Within ML-r²SCAN, Pt₃AgGa₂ (space group P4/mmm) is found to have a predicted band gap of 0.0 eV.
Within ML-r²SCAN+U, CoB₂O₄ (cobalt metaborate) (space group Fd-3m) is found to have a predicted band gap of 3.9 eV.
Within ML-r²SCAN+U, NiFe₃(CO₃)₄ (space group C2) is found to have a predicted band gap of 2.7 eV.
NiVSe3 (space group Ama2) was studied in ML-r²SCAN+rVV10, where its predicted band gap equals 0.0 eV.
Within ML-r²SCAN, VMn3Co8Si4 (space group I-4) is found to have a predicted band gap of 0.0 eV.
Ta₆Nb₉Ni₁₀Pd₂Pt₂ (space group Pmm2) was studied in ML-r²SCAN, where its predicted band gap equals 0.0 eV.
Li₂Pd₃B (space group P4₃32) was studied in ML-r²SCAN, where its predicted band gap equals 0.0 eV.
Within ML-r²SCAN, Y₂Os₃Si₅ (space group Pnnm) is found to have a predicted band gap of 0.0 eV.
Within ML-GGA-PBEsol, MgPt₂Ge (space group Cmcm) is found to have a predicted band gap of 0.0 eV.
Within ML-r²SCAN, Na₃Ca₃Lu₈Bi₆Sb₆ (space group Fmmm) is found to have a predicted band gap of 0.0 eV.
TmPbC₅O₁₀ (space group Ibam) was studied in ML-r²SCAN (remark: 4f levels left out), where its predicted band gap equals 3.0 eV.
Within ML-r²SCAN+D4, NbUO₂(AsO₄)·4H₂O (space group P4/n) is found to have a predicted band gap of 2.4 eV.